# Values estimated by a neural network (not simulated directly)

According to ML-r2SCAN+rVV10 with HSE06 band edges, S vacancy in RbSn3AsIr2S9 (space group R-3) (in the growth that favours it most) (remark: further charges may be stable) has a formation energy with Fermi level in mid gap of 1.47 eV.

At the ML-r2SCAN+rVV10 level, Sc2Te2S (space group Imm2, No. 44) (remark: without LO-TO splitting) shows a highest zone-center phonon frequency of 315 cm-1.

According to ML-r2SCAN+rVV10, Mg2SnSiAs4 (space group Cmce) (temperature: 300) has a mean lattice thermal conductivity with one isotope of each element at 300 K by the Boltzmann equation in r2SCAN of 5.8 W/(m K).

According to ML-DFT-r2SCAN, Ca3Ir4In7 (space group C2/m, No. 12) has a plasma frequency of 3.30 eV.

At the ML-r2SCAN+rVV10 with HSE06 band edges level, the CaSnO3(001) (orthorhombic perovskite structure)–Au(111) interface shows an electron barrier of 1.32 eV.

According to ML-DFT-r2SCAN, YInSiO4 (space group P-1) has a mean electron effective mass of 0.83 m_e.

At the ML-r2SCAN+rVV10 with HSE06 band edges level, monolayer BiOBr in contact with TiC(100) (remark: this method failed a lab check) shows an electron barrier of -0.20 eV.

According to ML-DFT-r2SCAN, amorphous HfGeOxNy (Hf:Ge = 76:24, O:N = 65:35) (remark: a learned potential made the glass) has a static dielectric constant of 19.8.

According to ML-DFT-r2SCAN, Ca2Ir3InSn4 (space group Cm, No. 8) has a plasma frequency of 4.09 eV.

At the ML-r2SCANh level, Cu2BeSiSe2S2 (space group P-1, No. 2) shows a static dielectric constant of 8.4.

According to ML-r2SCAN, quasi-harmonic to first order, K4AgF5 (space group R-3m, No. 166) has a mean linear thermal expansion at 300 K by r2SCAN of 32.8 10⁻⁶/K.

According to ML-r2SCAN+rVV10, amorphous Ge26Se52Si22 (remark: a learned potential made the glass) has a Young's modulus of 25.4 GPa.

According to ML-r2SCAN with HSE06 band edges, La3In on GaN(0001) (remark: this method failed a lab check) has an electron barrier of 0.63 eV.

According to ML-r2SCAN+rVV10, Hf(0001) on W-ended W2B(001) (CuAl2 structure) (remark: this method failed a lab check) has a work of separation of 5.00 J/m².

At the ML-r2SCAN+rVV10 level, monolayer WS2 in contact with HfTe2 shows a unrelaxed work of separation of 0.26 J/m².

According to ML-r2SCAN+rVV10, the Pt2Si(100) (ThH2 structure)–Ag(001) interface (remark: this method failed a lab check) has a work of separation of 2.43 J/m².